Machine-learning estimates, not calculations

{"formula": "c-Si", "case": "Ni atom at an interstitial site paired with interstitial Si", "xc": "ML-estimated HSE06", "equilibrium binding energy at the valence band's top [eV]": 0.45}
{"formula": "HfZrO4", "sg": "Pc", "case": "Al_Hf-Sr_Hf pair, an ordered alloy", "xc": "ML-predicted HSE06", "remark": "shallow levels aren't counted", "transition level above valence band (-1/-3) [eV]": 1.85}
{"formula": "α-quartz SiO2", "case": "nearest-neighbour pair of an interstitial F atom and a single Na interstitial", "xc": "ML-estimated HSE06", "binding energy of the pair in charge state +1 [eV]": 0.25}
{"formula": "bixbyite In2O3", "case": "single Be atom replacing In and a single In vacancy side by side", "xc": "surrogate HSE06", "pair binding energy at total charge -1 [eV]": 0.62}
{"formula": "zincite (ZnO)", "case": "interstitial Mn atom and H at an interstitial site on neighbouring sites", "xc": "ML-HSE06", "binding energy in the neutral charge state [eV]": 0.38}
{"formula": "zinc-blende SiGe", "case": "Be_i-F_i complex, an ordered alloy", "xc": "surrogate HSE06", "remark": "shallow levels aren't counted", "distance of the +1/-1 level below the conduction band [eV]": 0.32}
{"formula": "BN", "sg": "F-43m", "case": "As_B-Si_N pair", "xc": "ML-estimated HSE06", "remark": "shallow levels aren't counted", "location of ε(0/-1) above the valence band edge [eV]": 4.58}
{"formula": "β-Ga2O3", "case": "rhenium at a gallium site next to zirconium on the gallium site", "xc": "ML-predicted HSE06", "binding energy (positive if they attract) (Re_Ga(+1) + Zr_Ga(+1) → Re_Ga–Zr_Ga(+2)) [eV]": -0.28}
{"formula": "wurtzite BeO", "sg": "P63mc", "case": "O substituting for Be beside In replacing a Be atom", "xc": "estimated HSE06", "remark": "shallow levels aren't counted", "transition level above valence band (0/-1) [eV]": 5.07}
{"formula": "4H-SiC", "case": "Al_C-Na_i pair", "xc": "ML-HSE06", "reaction energy gain for Al_C(+1) + Na_i(+1) → Al_C–Na_i(+2) [eV]": 0.15}
{"formula": "2H-WSe2", "sg": "P63/mmc", "case": "interstitial Co next to interstitial Fe", "xc": "ML-estimated HSE06", "binding energy in the neutral charge state [eV]": 0.26}
{"formula": "YF3", "case": "Sn atom at an interstitial site carrying total charge 0, orthorhombic", "xc": "ML-estimated r2SCAN", "activation energy for migration [eV]": 0.8}
{"formula": "zircon-type HfSiO4", "case": "nearest-neighbour configuration of one Ba atom in place of a host Si atom and a single Si vacancy", "xc": "ML-predicted HSE06", "equilibrium binding energy at mid-gap [eV]": -0.07}
{"formula": "m-ZrO2", "case": "B_Zr substitution paired with substitutional In on the Zr sublattice", "xc": "ML-estimated HSE06", "binding energy of the pair in charge state +2 [eV]": 1.07}
{"formula": "rhombohedral perovskite LaAlO3", "case": "complex of the Al monovacancy and Mo on the Al sublattice at nearest-neighbour separation", "xc": "surrogate HSE06", "remark": "shallow levels aren't counted", "transition level above valence band (-1/-2) [eV]": 3.47}
{"formula": "diamond", "case": "Al_C-F_i pair", "xc": "ML-predicted HSE06", "remark": "shallow levels aren't counted", "transition level above valence band (0/-1) [eV]": 1.68}
{"formula": "beta-Si3N4", "case": "Sc in place of one Si atom beside Cd on the Si site", "xc": "ML-predicted HSE06", "stabilization energy of the pair in Cd_Si(-2) + Sc_Si(-1) → Cd_Si–Sc_Si(-3) [eV]": -1.19}
{"formula": "tetragonal rutile SnO2", "case": "Sc substituting for Sn as a nearest neighbour of one Zn atom in place of a host Sn atom", "xc": "ML-estimated HSE06", "binding energy (positive if they attract) (Sc_Sn(-1) + Zn_Sn(-1) → Sc_Sn–Zn_Sn(-2)) [eV]": 0.22}
{"formula": "alpha-quartz GeO2", "sg": "P3121", "case": "single As atom replacing O and W occupying one Ge site side by side", "xc": "ML-estimated HSE06", "binding energy (positive if they attract) (As_O(-1) + W_Ge(+1) → As_O–W_Ge(0)) [eV]": 2.03}
{"formula": "diamond-cubic Ge", "sg": "Fd-3m", "case": "F on the Ge site beside As on the Ge site", "xc": "ML-HSE06", "remark": "shallow levels aren't counted", "+1/0 level relative to the VBM [eV]": 0.28}
{"formula": "zinc-blende InP", "case": "complex of an Al_In substitution and P on the In site", "xc": "estimated HSE06", "remark": "shallow levels aren't counted", "+1/0 charge-state transition energy above the VBM [eV]": 1.02}
{"formula": "GaSb", "sg": "F-43m", "case": "C atom at an interstitial site in the -2 charge state, zinc-blende", "xc": "ML-predicted r2SCAN", "long-range migration barrier [eV]": 0.93}
{"formula": "TiO2", "sg": "I41/amd", "case": "Zn migration by the vacancy mechanism, anatase, on Ti's site, paired with a vacancy of Ti, charge -6", "xc": "ML-estimated r2SCAN", "migration barrier [eV]": 2.05}
{"formula": "ferroelectric orthorhombic hafnium(IV) oxide", "case": "pair made of In substituting for Hf and an interstitial vanadium atom", "xc": "ML-DFT-HSE06", "remark": "shallow levels aren't counted", "trap level Et − Ev (3-/4-) [eV]": 5.83}
{"formula": "CoSi2", "sg": "Fm-3m", "case": "vacancy-assisted Cu on Si sites (with V_Si), fluorite-type", "xc": "ML-r2SCAN", "migration barrier [eV]": 1.66}
{"formula": "Al2O3", "sg": "R-3c", "case": "interstitial selenium diffusion, corundum, charge +6", "xc": "ML-r2SCAN", "migration barrier [eV]": 4.56}
{"formula": "cuprite Cu2O", "case": "interstitial B atom in the +3 charge state", "xc": "ML-predicted r2SCAN", "rate-limiting migration barrier [eV]": 0.89}
{"formula": "wurtzite AlN", "sg": "P63mc", "case": "nearest-neighbor pair of a Co_i interstitial and silver in place of one aluminum atom", "xc": "surrogate HSE06", "E_B (neutral) [eV]": 5.68}
{"formula": "zinc-blende GaP", "case": "Ti_Ga-V_P complex", "xc": "ML-HSE06", "binding energy (attraction positive) for Ti_Ga(0) + v_P(+1) → Ti_Ga–v_P(+1) [eV]": 0.69}
{"formula": "zinc-blende BAs", "case": "Be_B-Mo_B complex", "xc": "surrogate HSE06", "remark": "shallow levels aren't counted", "transition level below conduction band (+1/0) [eV]": 0.92}
{"formula": "LiTaO3", "sg": "R3c", "case": "diffusing Be interstitials in charge state +2, rhombohedral", "xc": "ML-predicted r2SCAN", "migration barrier [eV]": 1.03}
{"formula": "wurtzite GaN", "sg": "P63mc", "case": "Hf occupying one Ga site in the first coordination shell of C on the N sublattice", "xc": "estimated HSE06", "remark": "shallow levels aren't counted", "thermodynamic +1/0 level above the valence band [eV]": 0.32}